{"compound": "Ba3Pt4Rh7", "space_group": "C2/m, No. 12", "method": "ML-r2SCAN", "real part ε1 of the complex permittivity for 633 nm light": -9}
{"compound": "ThZnSnSb4", "space_group": "Cm, No. 8", "method": "ML-r2SCAN+rVV10", "real part ε1 of the complex permittivity for 633 nm light": 5}
{"compound": "AgCu3Zn2", "space_group": "Cmmm", "method": "ML-r2SCAN", "real part ε1 of the complex permittivity for 633 nm light": -15}
{"compound": "MgZrSc2", "space_group": "Fm-3m", "method": "ML-r2SCAN", "real part ε1 of the complex permittivity for 633 nm light": -5}
{"compound": "Sr2PtSn10", "space_group": "I4/mmm", "method": "ML-r2SCAN", "real part ε1 of the complex permittivity for 633 nm light": -6}
{"compound": "PrMg2Nb2In4Rh3", "space_group": "P1, No. 1", "method": "ML-r2SCAN", "real part ε1 of the complex permittivity for 633 nm light": 4}
{"compound": "YFe2Cu2Mo", "space_group": "P4mm, No. 99", "method": "ML-r2SCAN", "real part ε1 of the complex permittivity for 633 nm light": 0}
{"compound": "Mn5TaCo4", "space_group": "P4/mmm, No. 123", "method": "ML-r2SCAN", "real part ε1 of the complex permittivity for 633 nm light": 8}
{"compound": "Ba15Hf2SbPd18", "space_group": "P-6m2", "method": "ML-r2SCAN", "real part ε1 of the complex permittivity for 633 nm light": 2}
{"compound": "H2Ni3PdSi4", "space_group": "P-4m2, No. 115", "method": "ML-r2SCAN", "real part ε1 of the complex permittivity for 633 nm light": 3}
{"compound": "TaWMo4", "space_group": "Cmmm, No. 65", "method": "ML-r2SCAN", "real part ε1 of the complex permittivity for 633 nm light": 0}
{"compound": "SrY2Pd6Pt3", "space_group": "R-3m, No. 166", "method": "ML-r2SCAN", "real part ε1 of the complex permittivity for 633 nm light": -5}
{"compound": "Ta2In6Fe5Sn7", "space_group": "P222, No. 16", "method": "ML-r2SCAN", "real part ε1 of the complex permittivity for 633 nm light": 2}
{"compound": "Ca3Hf8In2Cu6Ni2", "space_group": "P4/mbm, No. 127", "method": "ML-r2SCAN", "real part ε1 of the complex permittivity for 633 nm light": -1}
{"compound": "Zr9NiAs4IrPd9", "space_group": "P4/mmm, No. 123", "method": "ML-r2SCAN", "real part ε1 of the complex permittivity for 633 nm light": 4}
{"compound": "Sc3Fe2Ga4", "space_group": "C2/m, No. 12", "method": "ML-r2SCAN", "real part ε1 of the complex permittivity for 633 nm light": 0}
{"compound": "SrHf4Si2Pd3", "space_group": "Imm2", "method": "ML-r2SCAN", "real part ε1 of the complex permittivity for 633 nm light": 3}
{"compound": "Cr2GaB", "space_group": "P6_3/mmc, No. 194", "method": "ML-r2SCAN", "real part ε1 of the complex permittivity for 633 nm light": 10}
{"compound": "CaZnGe2", "space_group": "P31m, No. 157", "method": "ML-r2SCAN", "real part ε1 of the complex permittivity for 633 nm light": 12}
{"compound": "Sc5In", "space_group": "P4/mmm, No. 123", "method": "ML-r2SCAN", "real part ε1 of the complex permittivity for 633 nm light": -1}
{"compound": "Mn6As3P", "space_group": "C2/m", "method": "ML-r2SCAN", "real part ε1 of the complex permittivity for 633 nm light": 5}
{"compound": "HoV2Si2", "space_group": "I4/mmm, No. 139", "method": "ML-r2SCAN", "real part ε1 of the complex permittivity for 633 nm light": 4}
{"compound": "InTa4Se8", "space_group": "P6_3/mmc, No. 194", "method": "ML-r2SCAN", "real part ε1 of the complex permittivity for 633 nm light": 11}
{"compound": "Sc2Pd9In", "space_group": "P4/mmm", "method": "ML-r2SCAN", "real part ε1 of the complex permittivity for 633 nm light": 12}